Sb$_{3}$Ba gate electrode on a-Al$_{2}$O$_{3}$ / ML-DFT-r2SCAN (remark: a learned potential made the glass) / unrelaxed work of separation: 0.97 J/m²
Sr$_{3}$Au gate electrode on a-ZrO$_{2}$ / ML-DFT-r2SCAN (remark: a learned potential made the glass) / unrelaxed work of separation: 2.65 J/m²
Zr$_{3}$Sc gate electrode on a-Al$_{2}$O$_{3}$, with 2 O/nm² at the interface / ML-DFT-r2SCAN (remark: a learned potential made the glass) / unrelaxed work of separation: 3.61 J/m²
RuZr gate electrode on a-SiO$_{2}$ / ML-DFT-r2SCAN (remark: a learned potential made the glass) / unrelaxed work of separation: 2.23 J/m²